Machine-learning estimates, not calculations

Q: What does ML-estimated r2SCAN+rVV10 give for ZrO₂(100) (P4₂/nmc) covered by YRh₂(100) (Fd3̄m) (remark: this method failed a lab check: work of separation)?
A: The W_sep is 2.19 J m-2.

Task: estimate the ML-estimated r2SCAN+rVV10 result for PrOCl(001) (P4/nmm) covered by MgGeP₂(110) (I4̄2d).
Answer: W_sep 0.39 J m-2

Task: estimate the ML-estimated r2SCAN+rVV10 result for P4/mmm K2PtCl4(201) on Fm-3m RbBr(100).
Answer: W_sep 0.2 J m-2

Q: What does ML-estimated r2SCAN+rVV10 give for Na(110) (Im3̄m) covered by Nb₂C(100) (Pnma)?
A: The W_sep is 1.21 J m-2.

Q: What does ML-estimated r2SCAN+rVV10 give for Pd₃Sn(111) (Pm3̄m) covered by LiPd(0001) (P6̄m2)?
A: The W_sep is 2.85 J m-2.

Q: What does ML-estimated r2SCAN+rVV10 give for BaAu₂O₄(101) (I4₁/a) covered by NbN(100) (Fm3̄m) (remark: this method failed a lab check: work of separation)?
A: The W_sep is 1.3 J m-2.

Task: estimate the ML-estimated r2SCAN+rVV10 result for Mg₂Si(110) (Fm3̄m) covered by GaAs(110) (F4̄3m).
Answer: W_sep 1.06 J m-2

Task: estimate the ML-estimated r2SCAN+rVV10 result for Ta₅Si₃(101) (I4/mcm) covered by W₅Si₃(101) (I4/mcm).
Answer: W_sep 5.44 J m-2

Q: What does ML-estimated r2SCAN+rVV10 give for Cmcm Hf3AlN(021) on Pm-3m SmRh(110)?
A: The W_sep is 3.14 J m-2.

Task: estimate the ML-estimated r2SCAN+rVV10 result for the Cd(0001)–RhSi(110) interface (remark: this method has passed no lab check, and failed one on pairs that react).
Answer: W_sep 1.56 J m-2

Task: estimate the ML-estimated r2SCAN+rVV10 result for InGaAs₂(112) (P4̄m2) [zincblende (110)] covered by Hf₅Al₃N(101̄0) (P6₃/mcm) (remark: this method failed a lab check: work of separation).
Answer: W_sep 2.17 J m-2

Q: What does ML-estimated r2SCAN+rVV10 give for P63/mmc Zn(0001) on R-3m NaInSe2(01-12) (remark: this method failed a lab check: work of separation)?
A: The W_sep is 0.35 J m-2.

Q: What does ML-estimated r2SCAN+rVV10 give for TiIr₃(110) (Pm3̄m) covered by FeSn(202̄1) (P6/mmm)?
A: The W_sep is 3.56 J m-2.

Q: What does ML-estimated r2SCAN+rVV10 give for AlGaN₂(010) (Pmc2₁) [wurtzite (10-10)] covered by La(100) (Fm3̄m) (remark: this method failed a lab check: work of separation)?
A: The W_sep is 2.53 J m-2.

Q: What does ML-estimated r2SCAN+rVV10 give for the W(110)–GaN(101̄0) interface (remark: this method failed its lab check)?
A: The W_sep is 3.35 J m-2.

Q: What does ML-estimated r2SCAN+rVV10 give for the La(111)–Ti-terminated Ti₃AlC₂(0001) interface (remark: this method has passed no lab check, and failed one on pairs that react)?
A: The W_sep is 2.64 J m-2.